Estimates from a network trained on simulations for materials that may not exist.

film of tetragonal BaWO₄(001) on SiO₂(001) (P4₁2₁2) by ML-r2SCAN+rVV10 (remark: this method failed a lab check) => separation work 1.94 J/m2
trigonal Mo₂Re₂H₃ [P3m1] by ML-r2SCAN => shear elastic modulus 163 GPa
hexagonal Y₂PdAs₂ (101̄3) [P6₃/mmc] by ML-r2SCAN => E_vac − E_F 3.61 eV
amorphous Hf–W–Se–O (50 at.% Hf, 21 at.% W, 24 at.% Se and 5 at.% O, 2.348 g/cc) by ML-r2SCAN+rVV10 (remark: a learned potential made the glass) => elastic modulus 120 GPa